Output of a DFT surrogate (not simulated directly):

We ran ML-hybrid DFT (HSE06) on the (111) surface plane of Ba2LaNbO6 (C2/m, #12) (from the bulk band edges) and found that its ionization energy is 6.30 eV.
We ran ML-hybrid DFT (HSE06) on the (001) surface plane of La2YScS6 (P21/c, #14) (from the bulk band edges) and found that its ionization energy is 5.64 eV.